# Estimates from a network trained on simulations for possibly hypothetical materials (not calculations)

When the In0.1875Al0.625Ga0.1875N–InAlN (In content 12.5%) heterointerface (substrate: AlN(0001)) is calculated with ML-HSE06 + SOC (remark: this method failed a lab check), the band offset VBM(first layer) − VBM(second layer) is 0.28 eV.
When the AlAs–SiGe (Ge content 12.5%) heterointerface (substrate: Si0.84Ge0.16(001)) is calculated with ML-HSE06 + SOC (remark: this method failed a lab check), the band offset VBM(first layer) − VBM(second layer) is -0.22 eV.
We ran ML-HSE06 + SOC on the CdMgS (Cd content 31.25%)–InGaAs (In content 18.75%) heterointerface (substrate: Si0.75Ge0.25(001)) (remark: this method failed a lab check) and found that its band offset VBM(first layer) − VBM(second layer) is -2.15 eV.
When the InP–GeSn (Sn content 12.5%) heterointerface (substrate: InP(001)) is calculated with ML-HSE06 + SOC (remark: this method failed a lab check), the band offset VBM(first layer) − VBM(second layer) is -1.04 eV.
When the InGaAs (In content 18.75%)–Al0.125Ga0.875As0.75Sb0.25 heterointerface (substrate: In0.6875Ga0.3125P(110)) is calculated with ML-HSE06 + SOC (remark: this method failed a lab check), the band offset VBM(first layer) − VBM(second layer) is -0.20 eV.
When In0.3125Ga0.6875As/Al0.625Ga0.375As0.4375Sb0.5625 on Ge(110) is calculated with ML-HSE06 + SOC (remark: this method failed a lab check), the band offset VBM(first layer) − VBM(second layer) is -0.32 eV.
We ran ML-HSE06 + SOC on In0.5Ga0.5As0.9375P0.0625/In0.75Ga0.25As0.625P0.375 on InP(001) (remark: this method failed a lab check) and found that its band offset VBM(first layer) − VBM(second layer) is 0.11 eV.
We ran ML-HSE06 + SOC on the GaSb–In0.625Al0.375As0.8125Sb0.1875 heterointerface (substrate: GaSb(110)) (remark: this method failed a lab check) and found that its band offset VBM(first layer) − VBM(second layer) is 0.57 eV.